These calculated values have been blurred a little, so none is exact

{"formula": "o-HfO2", "sg": "Pca2_1, #29", "case": "hafnium–oxygen divacancy (Va_Hf–Va_O)", "xc": "approximate HSE06", "remark": "the host may rearrange around v_Hf–v_O(+1); the host may rearrange around v_Hf–v_O(0)", "transition level ε(0/+1) measured from the VBM [eV]": 1.4}
{"formula": "monoclinic ZrO2", "sg": "P21/c", "case": "Al on Zr's site next to Ca on Zr's site", "xc": "approximate HSE06", "remark": "the host may rearrange around Al_Zr–Ca_Zr(0); the host may rearrange around Al_Zr–Ca_Zr(-1)", "transition level ε(−1/0) measured from the VBM [eV]": 0.32}
{"formula": "monoclinic ordered Hf0.5Zr0.5O2", "sg": "Pc, #7", "case": "complex of N on the O site and Y on the Zr site (N_O–Y_Zr), compositionally ordered alloy", "xc": "approximate HSE06", "transition level ε(+1/+2) measured from the VBM [eV]": 1.57}
{"formula": "α-Al2O3", "case": "complex of Y on the Al site and Y on the Al site (Y_Al–Y_Al)", "xc": "approximate HSE06", "pairing energy (energy cost of separating the pair) for neutral pair from neutral constituents [eV]": -0.31}
{"formula": "bulk 2H-MoS2", "sg": "P6_3/mmc, #194", "case": "Co diffusing interstitially, q=+1, unpaired electrons: 2", "xc": "approximate r²SCAN", "migration barrier in the (0 0 1) plane [eV]": 0.65}
{"formula": "α-quartz SiO2", "sg": "P3221", "case": "P on Si's site next to P on Si's site", "xc": "approximate HSE06", "remark": "the host may rearrange around P_Si–P_Si(0)", "transition level ε(0/+2) measured from the VBM [eV]": 4.25}
{"formula": "2H-S2W", "case": "complex of a vacant W site and interstitial H (Va_W–H_i)", "xc": "approximate HSE06", "pairing energy (energy cost of separating the pair) for neutral pair from neutral constituents [eV]": 2.82}
{"formula": "4H-CSi", "case": "complex of S on the C site and vanadium on the Si site", "xc": "approximate HSE06", "transition level ε(+1/+2) measured from the VBM [eV]": 1.57}
{"formula": "wurtzite GaN", "sg": "P63mc", "case": "B on Ga's site next to interstitial N", "xc": "approximate HSE06", "transition level ε(+1/+2) measured from the VBM [eV]": 1.31}
{"formula": "zinc blende GaSb", "sg": "F-43m, #216", "case": "Zr diffusing interstitially, q=+2, unpaired electrons: 2", "xc": "approximate r²SCAN", "remark": "If the spin changes on the way, to 0 unpaired electrons, the barrier in r2SCAN could be as low as 1.59 eV", "3D migration barrier [eV]": 1.96}
{"formula": "zinc-blende InP", "sg": "F-43m", "case": "Cd on In's site next to a vacancy of In", "xc": "approximate HSE06", "remark": "Cd_In–v_In(0) can rearrange into a lower defect; the host may rearrange around Cd_In–v_In(0); Cd_In–v_In can rearrange into a lower defect; v_In(0) can rearrange into a lower defect; the host may rearrange around v_In(0); v_In can rearrange into a lower defect", "pairing energy (energy cost of separating the pair) for Cd_In^{-1} + Va_In^{0} + h⁺ → (Cd_In-Va_In)^{0} [eV]": 2.33}
{"formula": "bcc Mo", "sg": "Im-3m, #229", "case": "vacancy-mediated vanadium diffusion on the Mo sublattice", "xc": "approximate r²SCAN", "3D migration barrier [eV]": 1.05}
{"formula": "wurtzite OZn", "sg": "P6_3mc, #186", "case": "F diffusing interstitially, q=-1", "xc": "approximate r²SCAN", "migration barrier in the (0 0 1) plane [eV]": 0.17}
{"formula": "beta-N4Si3", "case": "complex of Hf on the Si site and interstitial O (Hf_Si–O_i)", "xc": "approximate HSE06", "pairing energy (energy cost of separating the pair) for neutral pair from neutral constituents [eV]": 0.5}
{"formula": "zircon-type O4SiZr", "case": "La on the Zr site (La_Zr)", "xc": "approximate HSE06", "transition level ε(−1/0) measured from the VBM [eV]": -0.12}
{"formula": "zinc blende SeZn", "sg": "F-43m, #216", "case": "Li diffusing interstitially, q=+1", "xc": "approximate r²SCAN", "3D migration barrier [eV]": 0.45}
{"formula": "β-Ga2O3", "case": "complex of Cl on the O site and Li on the Ga site (Cl_O–Li_Ga)", "xc": "approximate HSE06", "remark": "the host may rearrange around Cl_O–Li_Ga(+2)", "transition level ε(+1/+2) measured from the VBM [eV]": 0.52}
{"formula": "zinc blende BN", "sg": "F-43m, #216", "case": "Cu diffusing interstitially, q=+1", "xc": "approximate r²SCAN", "3D migration barrier [eV]": 0.28}
{"formula": "zinc blende SZn", "sg": "F-43m, #216", "case": "Be diffusing interstitially, q=+2", "xc": "approximate r²SCAN", "3D migration barrier [eV]": 1.09}
{"formula": "zinc blende AlAs", "sg": "F-43m, #216", "case": "Ti diffusing interstitially, q=+1, unpaired electrons: 3", "xc": "approximate r²SCAN", "3D migration barrier [eV]": 2.1}
{"formula": "2H-Se2W", "sg": "P6_3/mmc, #194", "case": "complex of P on the Se site and a vacant Se site (P_Se–Va_Se)", "xc": "approximate HSE06", "pairing energy (energy cost of separating the pair) for EF at the VBM [eV]": -0.13}
{"formula": "rhombohedral AlLaO3", "sg": "R-3c, #167", "case": "complex of N on the O site and a vacant La site (N_O–Va_La)", "xc": "approximate HSE06", "transition level ε(−3/+1) measured from the VBM [eV]": 2.02}
{"formula": "In2O3", "sg": "Ia-3", "case": "Cl migration by the interstitial mechanism, bixbyite, charge -1", "xc": "approximate HSE06", "3D migration barrier [eV]": 1.96}
{"formula": "orthorhombic NiSi", "sg": "Pnma, #62", "case": "Va_Si-mediated Ge_Si diffusion", "xc": "approximate r²SCAN", "ΔEm ([0 1 0] direction) [eV]": 2.09}